Machine-learning estimates, not calculations

crystal & theory & remark & work of separation [J/m²] \\
\hline
NbC(100) [Fm$\bar{3}$m]/Cd(10$\bar{1}$1) [P6$_{3}$/mmc] interface & ML-estimated r2SCAN+rVV10 & - & 1.29 \\
WSi$_{2}$(101) [I4/mmm]/GeTe(110) [Fm$\bar{3}$m] interface & ML-estimated r2SCAN+rVV10 & this method failed a lab check: work of separation & 1.42 \\
Ca(001) coating on lithiophosphate-structured Li$_{3}$PO$_{4}$(010) & ML-estimated r2SCAN+rVV10 & this method failed a lab check: a work of adhesion's change between two substrates & 0.56 \\
CdS(110) [F$\bar{4}$3m]/Na$_{2}$HgO$_{2}$(001) [I4/mmm] interface & ML-estimated r2SCAN+rVV10 & - & 0.31 \\
FePt(101) [P4/mmm]/LaRh(010) [Cmcm] interface & ML-estimated r2SCAN+rVV10 & - & 2.53 \\
R32 Ni3S2(10-11) on P42/nmc HfO2(100) & ML-estimated r2SCAN+rVV10 & this method failed a lab check: work of separation & 0.78 \\
Fm-3m TiN(100) on I-43d Y2C3(100) & ML-estimated r2SCAN+rVV10 & - & 1.59 \\
HfGe$_{2}$(010) [Cmcm]/Nb$_{2}$Se(100) [C2/m] interface & ML-estimated r2SCAN+rVV10 & - & 2.12 \\
Ra(100) [Im$\bar{3}$m]/SrCO$_{3}$(101) [Pnma] interface & ML-estimated r2SCAN+rVV10 & this method failed a lab check: work of separation & 0.6 \\
Ce(111) coating on N-terminated TaN(10$\bar{1}$2) (tungsten carbide type) & ML-estimated r2SCAN+rVV10 & this method has passed no lab check, and failed one on pairs that react & 3.73 \\
Y$_{3}$Ge$_{5}$(001) [Fdd2]/Ni$_{3}$Se$_{2}$(10$\bar{1}$1) [R32] interface & ML-estimated r2SCAN+rVV10 & - & 1.62 \\
PdSb$_{2}$(100) [Pa$\bar{3}$]/Ta(100) [Im$\bar{3}$m] interface & ML-estimated r2SCAN+rVV10 & - & 3.04 \\
Gd$_{2}$BiO$_{2}$(101) [I4/mmm]/CuSe$_{2}$(010) [Pnnm] interface & ML-estimated r2SCAN+rVV10 & - & 1.32 \\
I4/m Zr5Te4(110) on I4/mmm TiGa3(001) & ML-estimated r2SCAN+rVV10 & - & 1.75 \\
Ti$_{3}$B$_{4}$(001) [Immm]/HfO$_{2}$(100) [Pca2$_{1}$] interface & ML-estimated r2SCAN+rVV10 & this method failed a lab check: work of separation & 2.1 \\
NiAl(111) [Pm$\bar{3}$m]/NiAs(10$\bar{1}$1) [P6$_{3}$/mmc] interface & ML-estimated r2SCAN+rVV10 & - & 3.1 \\
HoTl(110) [Pm$\bar{3}$m]/Cu$_{6}$Sn$_{5}$(001) [C2/c] interface & ML-estimated r2SCAN+rVV10 & - & 2.27 \\
RbBr(100) [Fm$\bar{3}$m]/AgInO$_{2}$(01$\bar{1}$2) [R$\bar{3}$m] interface & ML-estimated r2SCAN+rVV10 & - & 0.5 \\
Cu$_{2}$GeTe$_{3}$(010) [Imm2]/Bi$_{2}$O$_{2}$Se(103) [I4/mmm] interface & ML-estimated r2SCAN+rVV10 & this method failed a lab check: work of separation & 0.49 \\
CoAl(110) coating on rock salt-structured NaCl(001) & ML-estimated r2SCAN+rVV10 & this method failed a lab check: a work of adhesion's change between two substrates & 0.32 \\
Pnma SrRuO3(100) on P63/mmc V2AlC(0001) & ML-estimated r2SCAN+rVV10 & - & 3.65 \\
NaHF$_{2}$(01$\bar{1}$2) [R$\bar{3}$m]/InGaP$_{2}$(100) [P$\bar{4}$m2] [zincblende (110)] interface & ML-estimated r2SCAN+rVV10 & - & 0.39 \\
AgMg(110) coating on fluorite-structured PbF$_{2}$(111) & ML-estimated r2SCAN+rVV10 & this method failed a lab check: a work of adhesion's change between two substrates & 0.98 \\
Pa(110) [I4/mmm]/ScPdSb(110) [F$\bar{4}$3m] interface & ML-estimated r2SCAN+rVV10 & this method failed a lab check: work of separation & 2.56 \\